Properties predicted by machine learning for possibly hypothetical materials

Ca2 Ga6 Ni1 Zn5 (Pmmm) | ML-DFT (r2SCAN) | modulus of elasticity in shear 41.7 GPa
Ag1 Rh5 Y6 (Cmmm) | ML-DFT (r2SCAN) | modulus of elasticity in shear 32.9 GPa
Sc2Rh3In (P-3m1) | ML-DFT (r2SCAN) | modulus of elasticity in shear 72 GPa
La2AuSi3 (I4/mmm) | ML-DFT (r2SCAN) | modulus of elasticity in shear 58 GPa
Co2 F5 Na4 O4 P1 (Cmc21) | ML-r2SCAN+U | modulus of elasticity in shear 30.1 GPa
Mn1 O8 Pt3 Tc1 (C2) | ML-r2SCAN+U | modulus of elasticity in shear 59 GPa
Ba3 K1 Nb2 O12 Rb2 (P4/mmm) | ML-r2SCAN+rVV10 | modulus of elasticity in shear 30.6 GPa
K1 N4 Ti3 (P63/mmc) | ML-DFT (r2SCAN) | modulus of elasticity in shear 118 GPa
Mn1 Ta1 Zn4 (I422) | ML-DFT (r2SCAN) | modulus of elasticity in shear 67 GPa
Ni5CoSe8 (F-43m) | ML-DFT (r2SCAN) | modulus of elasticity in shear 35.5 GPa
Cu5Te2F (P21/c) | ML-r2SCAN+rVV10 | modulus of elasticity in shear 16.6 GPa
CaCuMn2 (Amm2) | ML-DFT (r2SCAN) | modulus of elasticity in shear 29.4 GPa